Machine-learning estimates, not calculations

formula, symmetry, case, method, result
InGaZnO4 (IGZO), P2/m, "antimony incorporated on the indium sublattice next to strontium incorporated on the indium sublattice, an ordered alloy", estimated HSE, complex binding energy (energy released on pairing) for Sb_In[2+] + Sr_In[-] ⇌ (Sb_In–Sr_In)[+] 0.76 eV
zinc-blende SiGe, -, "magnesium incorporated on the germanium sublattice next to a silicon vacancy defect, an ordered alloy", ML-HSE, complex binding energy (energy released on pairing) for Mg_Ge[2-] + Vac_Si[-] ⇌ (Mg_Ge–Vac_Si)[3-] 0.56 eV
Ge (germanium), -, substitutional arsenic dopant next to lithium in an interstitial position, ML-HSE, complex binding energy (energy released on pairing) for Fermi level in the middle of the gap -0.33 eV
HfO2, Pca21, K on Hf's site next to interstitial F, ML-estimated HSE, complex binding energy (energy released on pairing) for K_Hf[0] + F_i[0] ⇌ (K_Hf–F_i)[0] 1.66 eV